Output of a DFT surrogate (not calculations).

Within ML-r2SCAN meta-GGA, BiCuTe2 (P4bm) is found to have a m_h* of 0.47 mₑ.